Estimated by a model fitted to DFT

Compound  Symmetry  System  Method  Remark  Result
cuprite (Cu2O)  -  Ga atom occupying an O site next to In replacing a Cu atom  ML-estimated HSE06  -  binding energy at E_F = the valence band's top -0.59 eV
β-Ga2O3  -  Li on Ga's site next to P on O's site  ML-predicted HSE06  shallow levels aren't counted  E(+5/+3) − E_VBM 1.69 eV
InGaZnO4  P2/m  nearest-neighbour configuration of the Ga monovacancy and Y on the Ga sublattice, an ordered alloy  estimated HSE06  -  binding energy, neutral complex from neutral partners 0.7 eV
alpha-BeO  -  Ga substituting for Be adjacent to one Cr atom in an interstitial position  ML-HSE06  -  binding energy for Ga_Be(+1) + Cr_i(+1) → Ga_Be–Cr_i(+2) -0.53 eV
α-Al2O3  -  complex of the Sr-on-Al substitution and a vacancy left by a missing Al atom at nearest-neighbour separation  ML-estimated HSE06  -  binding energy associated with Sr_Al(-1) + v_Al(0) → Sr_Al–v_Al(-1) 1.99 eV
o-HfO2  Pca21  P_O-Ta_Hf pair  ML-HSE06  shallow levels aren't counted  ε(0/-1) above the valence band maximum 4.89 eV
tungstenite (WS2)  P63/mmc  single N interstitial in the first coordination shell of a single Li interstitial  ML-estimated HSE06  shallow levels aren't counted  ε(+2/+1) above the valence band maximum 0.02 eV
cubic GaAs  -  Si on Ga's site next to interstitial C  estimated HSE06  -  binding energy (attraction positive) for Si_Ga(+1) + C_i(-1) → Si_Ga–C_i(0) 0.87 eV
beta-Si3N4  P63/m  Na_Si-V_N complex  ML-HSE06  -  fixed-charge binding energy (q = 0) 3.86 eV
C  -  Y on the C site paired with a C vacancy carrying total charge -1, diamond-cubic  ML-predicted HSE06  -  hopping barrier for long-range diffusion 9.16 eV
4H-silicon carbide  -  vanadium in an interstitial position neighboring an As-for-Si substitution  ML-hybrid DFT (HSE06)  -  binding energy (positive if they attract) (As_Si(+1) + vanadium_i(-1) → As_Si–vanadium_i(0)) 0.85 eV
2H-MoS2  P63/mmc  In_Mo substitutional defect and substitutional Nb on the Mo site side by side  ML-estimated HSE06  shallow levels aren't counted  ε(-2/-3) above the valence band maximum 0.88 eV